A fitted model's guesses for known or invented materials.

- Be31ZnC16 (space group I-43m, cubic): ML-hybrid DFT (HSE06) predicted band gap 1.89 eV
- Hf2Ti3 (space group P-4c2, tetragonal): ML-hybrid DFT (HSE06) predicted band gap 0.00 eV
- Ag2BaFeO4 (space group P2/m): ML-hybrid DFT (HSE06) predicted band gap 0.30 eV
- SrYAlSe4 (space group P4/nbm, tetragonal): ML-hybrid DFT (HSE06) predicted band gap 2.35 eV
- Ra3SiO (space group Pnma, orthorhombic): ML-hybrid DFT (HSE06) predicted band gap 0.53 eV
- Y6RuSe2 (space group Fm-3m): ML-hybrid DFT (HSE06) predicted band gap 0.00 eV
- BaAl2O3(OH)2 (space group P2/c, monoclinic): ML-hybrid DFT (HSE06) predicted band gap 6.18 eV
- Tl3FeAt3Br2F (space group Pc, monoclinic): ML-hybrid DFT (HSE06) predicted band gap 1.66 eV
- Mg6HfSe8 (space group P2/c, monoclinic): ML-hybrid DFT (HSE06) predicted band gap 2.26 eV
- Sc3ZnIr (space group Pnma, orthorhombic): ML-hybrid DFT (HSE06) predicted band gap 0.00 eV
- BiY2GaSe6 (space group C2/c, monoclinic): ML-hybrid DFT (HSE06) predicted band gap 2.03 eV
- TiGe3O8 (space group Pmmm): ML-hybrid DFT (HSE06) predicted band gap 3.45 eV